| Compound | Space group | Case | Theory | Remark | Result |
|---|---|---|---|---|---|
| H solute in Cu at 750 K | - | - | ML-DFT (r2SCAN) | - | grain-boundary segregation free energy ΔG_seg -0.20 eV |
| Cu62Co25P13 amorphous alloy | - | - | ML-DFT (r2SCAN) | a learned potential made the glass | mass density (ρ) 8.35 g/cc |
| Fe2NiGe2Pt2 | Pm | - | ML-DFT (r2SCAN) | - | direction-averaged coefficient of linear thermal expansion (CLTE) at room temperature 13.0 ppm/°C |
| cubic zinc aluminate (110) grown on monoclinic gallium oxide (100) | - | - | ML-r2SCAN+rVV10 with HSE06 band edges | - | valence band step from Ga2O3 to ZnAl2O4 -0.25 eV |
| CaW4 | I4/m | (121) facet | ML-RPBE | - | DFT (RPBE) adsorption energy for N* -1.92 eV |
| Ac2GaN3 | Cm | - | ML-DFT (r2SCAN) | - | bulk modulus K 112 GPa |
| Sc12CuN7 | R-3 | neutral scandium monovacancy, Sc-rich regime | ML-DFT (r2SCAN) | - | formation enthalpy 2.65 eV |
| Ba4Fe4O11 | P1 | - | ML-r2SCAN+U | - | effective mass (holes) 9.1 m_0 |